Machine-learning estimates, not calculations

- high-temperature BaGeO3(001) with an orthorhombic PtSi(100) overlayer: ML-predicted r2SCAN+rVV10 (remark: this method failed a lab check: work of separation) ideal work of separation (W_sep) 1.01 J/m²
- CrB-type NiB(010) with a cubic HfN(100) overlayer: ML-predicted r2SCAN+rVV10 ideal work of separation (W_sep) 2.5 J/m²
- half-Heusler HoNiSb(110) with an orthorhombic CaBr2(110) overlayer: ML-predicted r2SCAN+rVV10 ideal work of separation (W_sep) 0.62 J/m²
- pyrite-type PdAs2(110) with a face-centered cubic Ag(110) overlayer: ML-predicted r2SCAN+rVV10 ideal work of separation (W_sep) 1.84 J/m²
- I4/mmm In(110) on Pm-3m TaIr3(111): ML-predicted r2SCAN+rVV10 ideal work of separation (W_sep) 2.95 J/m²
- orthorhombic YGe(010) with a cubic Ca(111) overlayer: ML-predicted r2SCAN+rVV10 ideal work of separation (W_sep) 1.56 J/m²
- CrSi2-type TaGe2(10-10) with a face-centered cubic Pd(100) overlayer: ML-predicted r2SCAN+rVV10 ideal work of separation (W_sep) 4.13 J/m²
- Cd(0001) in contact with Si-ended X1 oxyorthosilicate-structured La2SiO5(010): ML-predicted r2SCAN+rVV10 (remark: this method failed a lab check: a work of adhesion's change between two substrates) separation work 0.43 J/m²
- cubic TiN(100) with a cubic Laves phase HfMo2(100) overlayer: ML-predicted r2SCAN+rVV10 ideal work of separation (W_sep) 2.71 J/m²
- Ca(111) in contact with lithium niobate-structured LiTaO3(10−10): ML-predicted r2SCAN+rVV10 (remark: this method failed a lab check: a work of adhesion's change between two substrates) separation work 1.53 J/m²
- orthorhombic BiInO3(010) with a hexagonal TaSi2(10-10) overlayer: ML-predicted r2SCAN+rVV10 (remark: this method failed a lab check: work of separation) ideal work of separation (W_sep) 2.66 J/m²
- rutile-type IrO2(100) with a face-centered cubic Pd(111) overlayer: ML-predicted r2SCAN+rVV10 ideal work of separation (W_sep) 2.25 J/m²
- tetragonal BaCu2O2(100) with a trigonal CaMg2As2(0001) overlayer: ML-predicted r2SCAN+rVV10 ideal work of separation (W_sep) 1.3 J/m²
- K(110) in contact with ruthenium diboride-structured RuB2(110): ML-predicted r2SCAN+rVV10 (remark: this method has passed no lab check, and failed one on pairs that react) separation work 1.32 J/m²
- orthorhombic Ru5Si3(100) with a B2 ThTe(100) overlayer: ML-predicted r2SCAN+rVV10 ideal work of separation (W_sep) 5.14 J/m²
- tetragonal CdZnTe2(112) [zincblende (110)] with an orthorhombic TaNi3(010) overlayer: ML-predicted r2SCAN+rVV10 (remark: this method failed a lab check: work of separation) ideal work of separation (W_sep) 2.3 J/m²
- orthorhombic YAlO3(100) with a ReO3-type UO3(110) overlayer: ML-predicted r2SCAN+rVV10 ideal work of separation (W_sep) 1.38 J/m²
- Rh(001) in contact with FeB-structured HfSi(111): ML-predicted r2SCAN+rVV10 (remark: this method has passed no lab check, and failed one on pairs that react) separation work 5.12 J/m²
- Fm-3m TiN(100) on I4/mcm Hf2Ge(211): ML-predicted r2SCAN+rVV10 ideal work of separation (W_sep) 2.25 J/m²
- rhombohedral RhF3(01-12) with a D8m W5Si3(101) overlayer: ML-predicted r2SCAN+rVV10 (remark: this method failed a lab check: work of separation) ideal work of separation (W_sep) 3.04 J/m²
- cubic Ir3Ge7(100) with a tetragonal CoGa3(001) overlayer: ML-predicted r2SCAN+rVV10 ideal work of separation (W_sep) 2.62 J/m²
- cubic V3Ge(111) with a hexagonal Nb2AlC(0001) overlayer: ML-predicted r2SCAN+rVV10 ideal work of separation (W_sep) 4.26 J/m²
- rhombohedral SrCN2(11-20) with a TiSi2(001) (Cmcm) overlayer: ML-predicted r2SCAN+rVV10 (remark: this method failed a lab check: work of separation) ideal work of separation (W_sep) 0.9 J/m²
- P63/mmc Zr(0001) on P21/c LaVO4(010): ML-predicted r2SCAN+rVV10 (remark: this method failed a lab check: work of separation) ideal work of separation (W_sep) 2.36 J/m²
- hexagonal La(0001) with a tetragonal Ni2B(211) overlayer: ML-predicted r2SCAN+rVV10 ideal work of separation (W_sep) 3.45 J/m²
- cubic KBr(100) with a cubic CsF(100) overlayer: ML-predicted r2SCAN+rVV10 ideal work of separation (W_sep) 0.2 J/m²
- chalcopyrite CuAlTe2(103) with a cubic Laves phase NdMg2(111) overlayer: ML-predicted r2SCAN+rVV10 (remark: this method failed a lab check: work of separation) ideal work of separation (W_sep) 1.76 J/m²
- Sr(111) in contact with CrB-structured NbB(010): ML-predicted r2SCAN+rVV10 (remark: this method has passed no lab check, and failed one on pairs that react) separation work 1.66 J/m²
- monoclinic ZrTe3(001) with a hexagonal SrAg5(0001) overlayer: ML-predicted r2SCAN+rVV10 ideal work of separation (W_sep) 1.14 J/m²
- face-centered cubic Pd(111) with a tetragonal Pt2Si(101) overlayer: ML-predicted r2SCAN+rVV10 ideal work of separation (W_sep) 3.16 J/m²
- trigonal Ge2As2Te5(0001) with a cubic ZrRh3(110) overlayer: ML-predicted r2SCAN+rVV10 (remark: this method failed a lab check: work of separation) ideal work of separation (W_sep) 2.4 J/m²
- cubic TiNiSn(100) with a tetragonal InGaP2(100) [zincblende (110)] overlayer: ML-predicted r2SCAN+rVV10 ideal work of separation (W_sep) 1.77 J/m²